Learned estimates of DFT results for real and hypothetical materials (not first-principles results)

## orthorhombic CuTe(001) on top of TaN(10-10) (P-6m2)
ML-r2SCAN+rVV10 results
remark: this method failed a lab check
W_sep: 0.38 J/m2

## cubic NaBr(110) on top of trigonal BaZnO2(01-12)
ML-r2SCAN+rVV10 results
remark: this method failed a lab check
W_sep: 0.79 J/m2

## fcc Ni(100) on top of tetragonal Ta2B(101)
ML-r2SCAN+rVV10 results
remark: this method failed a lab check
W_sep: 5.08 J/m2

## Fm-3m Co2MnSi(110) on I-4 Ni3P(110)
ML-r2SCAN+rVV10 results
remark: this method failed a lab check
W_sep: 3.37 J/m2

## cubic SiC2N4(111) on top of cubic TiC(100)
ML-r2SCAN+rVV10 results
remark: this method failed a lab check
W_sep: 1.19 J/m2

## hexagonal InGaO3(0001) on top of tetragonal XeIF7(001)
ML-r2SCAN+rVV10 results
remark: this method failed a lab check
W_sep: 0.20 J/m2

## P-6m2 MoP(10-10) on Pm-3m SrTiO3(110), fit 4
ML-r2SCAN+rVV10 results
remark: this method failed a lab check
W_sep: 0.87 J/m2

## trigonal Sb2Te(0001) on top of hexagonal ZnS(10-10) [4H polytype], fit 3
ML-r2SCAN+rVV10 results
remark: this method failed a lab check
W_sep: 0.36 J/m2

## bcc Cr(110) on top of rhombohedral ZnTiO3(10-14)
ML-r2SCAN+rVV10 results
remark: this method failed a lab check
W_sep: 2.38 J/m2

## R-3m AgScO2(01-12) on I4/mcm RbN3(100)
ML-r2SCAN+rVV10 results
remark: this method failed a lab check
W_sep: 0.59 J/m2

## Pm-3m RuAl(111) on P42/mcm AgTaF6(102)
ML-r2SCAN+rVV10 results
remark: this method failed a lab check
W_sep: 1.23 J/m2

## Pnma Sb2Se3(100) on P4/nmm CaHI(001)
ML-r2SCAN+rVV10 results
remark: this method failed a lab check
W_sep: 0.15 J/m2

## cubic TbHg(111) on top of fcc Rh(111)
ML-r2SCAN+rVV10 results
remark: this method failed a lab check
W_sep: 3.65 J/m2

## cubic Sc2O3(100) on top of tetragonal Ba2HfS4(001)
ML-r2SCAN+rVV10 results
remark: this method failed a lab check
W_sep: 1.20 J/m2

## Fm-3m KCl(110) on P63mc AlN(10-10)
ML-r2SCAN+rVV10 results
remark: this method failed a lab check
W_sep: 0.71 J/m2

## fcc Cu(100) on top of cubic CdS(100), fit 2
ML-r2SCAN+rVV10 results
remark: this method failed a lab check
W_sep: 1.74 J/m2

## cubic V3Sn(100) on top of orthorhombic BaSi2O5(100), fit 2
ML-r2SCAN+rVV10 results
remark: this method failed a lab check
W_sep: 0.79 J/m2

## hexagonal NbAu2(11-20) on top of tetragonal KrF2(112)
ML-r2SCAN+rVV10 results
remark: this method failed a lab check
W_sep: 4.05 J/m2

## rhombohedral CaCO3(10-14) on top of rhombohedral GeSb2Te4(0001)
ML-r2SCAN+rVV10 results
remark: this method failed a lab check
W_sep: 0.27 J/m2

## Pm-3m LaPd3(111) on Fm-3m NaCl(110)
ML-r2SCAN+rVV10 results
remark: this method failed a lab check
W_sep: 0.70 J/m2

## β-Ta2N(10-10) on top of trirutile ZnSb2O6(100)
ML-r2SCAN+rVV10 results
remark: this method failed a lab check
W_sep: 4.29 J/m2

## Fm-3m Co2MnGe(100) on P21/c Pd7Se2(001)
ML-r2SCAN+rVV10 results
remark: this method failed a lab check
W_sep: 3.71 J/m2

## MAX-phase Ti2AlN(0001) on top of trigonal GeO2(10-11)
ML-r2SCAN+rVV10 results
remark: this method failed a lab check
W_sep: 4.01 J/m2

## hexagonal Re(0001) on top of orthorhombic GeS(100), fit 3
ML-r2SCAN+rVV10 results
remark: this method failed a lab check
W_sep: 1.96 J/m2

## P42/mnm Ti2N(110) on P42/mnm ZnSb2O6(100)
ML-r2SCAN+rVV10 results
remark: this method failed a lab check
W_sep: 5.52 J/m2

## tetragonal CoPt(001) on top of tetragonal ZrAl3(101)
ML-r2SCAN+rVV10 results
remark: this method failed a lab check
W_sep: 4.67 J/m2

## tetragonal FePt(001) on top of orthorhombic GeAsSe(001)
ML-r2SCAN+rVV10 results
remark: this method failed a lab check
W_sep: 1.98 J/m2

## hexagonal Sr(0001) on top of ε-GaSe(0001)
ML-r2SCAN+rVV10 results
remark: this method failed a lab check
W_sep: 1.03 J/m2

## hexagonal Tc(0001) on top of cubic YZn(100)
ML-r2SCAN+rVV10 results
remark: this method failed a lab check
W_sep: 3.62 J/m2

## cubic CoSi(100) on top of rhombohedral Ti5Al2C3(0001)
ML-r2SCAN+rVV10 results
remark: this method failed a lab check
W_sep: 4.54 J/m2

## P63mc MoN(11-20) on F-43m GaAs(110)
ML-r2SCAN+rVV10 results
remark: this method failed a lab check
W_sep: 1.76 J/m2

## η′-Cu6Sn5(100) on top of cubic SrTiO3(100)
ML-r2SCAN+rVV10 results
remark: this method failed a lab check
W_sep: 0.96 J/m2